Surrogate-model predictions

Pm-3m ThTe(111) on Fm-3m Fe3Si(100) by ML-estimated r2SCAN+rVV10 => work of separation per unit area 2.76 J/m^2
film of rhombohedral LaCuO₃ (101̄4) on orthorhombic Ca₃AsN (100) by ML-estimated r2SCAN+rVV10 (remark: this method failed a lab check: work of separation) => work of separation per unit area 1.62 J/m^2
film of hexagonal TaB₂ (0001) on bcc W (111) by ML-estimated r2SCAN+rVV10 => work of separation per unit area 5.26 J/m^2
film of delafossite PtCoO₂ (0001) on orthorhombic GeSe (100) by ML-estimated r2SCAN+rVV10 (remark: this method failed a lab check: work of separation) => work of separation per unit area 3.14 J/m^2
film of cubic TiIr₃ (110) on fluorite CaF₂ (110) by ML-estimated r2SCAN+rVV10 (remark: this method failed a lab check: work of separation) => work of separation per unit area 1.22 J/m^2
Cmcm ScGe2(010) on Fm-3m Pd(111) by ML-estimated r2SCAN+rVV10 => work of separation per unit area 4.01 J/m^2
film of cubic Cs₂GeF₆ (110) on rhombohedral RbYS₂ (101̄4) by ML-estimated r2SCAN+rVV10 => work of separation per unit area 0.39 J/m^2
film of triclinic HfZrO₄ (001) [baddeleyite (001)] on Ruddlesden-Popper Ba₂ZrS₄ (001) by ML-estimated r2SCAN+rVV10 => work of separation per unit area 1.08 J/m^2
film of cubic InSb (111)A on trigonal CaMg₂Sb₂ (0001) by ML-estimated r2SCAN+rVV10 => work of separation per unit area 0.87 J/m^2
Fm-3m Ac(111) on Cmcm YSi(010) by ML-estimated r2SCAN+rVV10 => work of separation per unit area 1.52 J/m^2
film of hexagonal SrAg₅ (101̄0) on TiO₂ (101) (I4₁/amd) by ML-estimated r2SCAN+rVV10 (remark: this method failed a lab check: work of separation) => work of separation per unit area 1.35 J/m^2
film of PbFCl-type BaHBr (001) on tetragonal BiOI (001) by ML-estimated r2SCAN+rVV10 => work of separation per unit area 0.2 J/m^2
film of tetragonal Nb₃Si₂ (110) on tetragonal W₅Si₃ (110) by ML-estimated r2SCAN+rVV10 => work of separation per unit area 4.74 J/m^2
film of tetragonal NbPd₃ (112) on hexagonal BaAg₅ (112̄1) by ML-estimated r2SCAN+rVV10 => work of separation per unit area 2.47 J/m^2
film of bcc K (100) on fcc Au (100) by ML-estimated r2SCAN+rVV10 => work of separation per unit area 1.43 J/m^2
film of antiperovskite Ti₃InN (110) on cubic NdSe (100) by ML-estimated r2SCAN+rVV10 => work of separation per unit area 2.28 J/m^2
film of hexagonal La (0001) on tetragonal Ta₂Ni (110) by ML-estimated r2SCAN+rVV10 => work of separation per unit area 3.31 J/m^2
film of monoclinic Ta₂Te₃ (201̄) on tetragonal KInTe₂ (110) by ML-estimated r2SCAN+rVV10 (remark: this method failed a lab check: work of separation) => work of separation per unit area 0.25 J/m^2
Im-3m Cs(110) on Pm-3m BaZrO3(110) by ML-estimated r2SCAN+rVV10 (remark: this method failed a lab check: work of separation) => work of separation per unit area 0.44 J/m^2
I4/mmm Mn2Au(001) on Fm-3m CdO(100) by ML-estimated r2SCAN+rVV10 (remark: this method failed a lab check: work of separation) => work of separation per unit area 2.7 J/m^2
film of hexagonal Re (0001) on trigonal Ti₆O (0001) by ML-estimated r2SCAN+rVV10 => work of separation per unit area 5.48 J/m^2
film of tetragonal LuVO₄ (100) on cubic Tl₂PtCl₆ (111) by ML-estimated r2SCAN+rVV10 => work of separation per unit area 0.46 J/m^2
film of hexagonal PdTe (0001) on rhombohedral RbHoS₂ (0001) by ML-estimated r2SCAN+rVV10 (remark: this method failed a lab check: work of separation) => work of separation per unit area 0.43 J/m^2
CuZn(110) on Al-ended LiAlO2(101) (γ-LiAlO2 structure) by ML-estimated r2SCAN+rVV10 (remark: this method failed a lab check: a work of adhesion's change between two substrates) => interface separation energy 1.26 J/m^2